BaRu2(P2O7)2 (P312) was studied in ML-r2SCAN+U, where its total magnon bandwidth W_mag equals 8 meV.
Ba2GaAsTe5 (Cmc21) was studied in ML-r2SCAN+rVV10 shifted to the HSE06 gap, where its refractive index n in the crystallographic c direction at λ = 589 nm equals 4.0.
Within ML-DFT-r2SCAN, Ba2CoGe (P4/mmm) is found to have an absorptive part of the interband relative permittivity at 2 eV of 11.
Within ML-r2SCAN with HSE06's shift, amorphous Ti35Al31Ta27N7 oxide (remark: a learned potential made the glass; this method failed a lab check) is found to have a real part of the refractive index at 633 nm of 2.07.
Ge2VO6 (P21/c) was studied in ML-r2SCAN+U, where its m_e* along c equals 4 m₀.
Within ML-DFT-r2SCAN, SrRhF5 (P212121) (at 300 K) is found to have a heat-capacity-weighted anharmonic linewidth-to-frequency ratio in percent of 4.8.
Cu2PtO4 (C2/c) (temperature: 300 K) was studied in ML-r2SCAN+U, where its median mean free path Λ of thermal energy carriers equals 89 nm.
GdCd2Ni4H5 (P-4) was studied in ML-DFT-r2SCAN, where its λ at the reflectance dip equals 520 nm.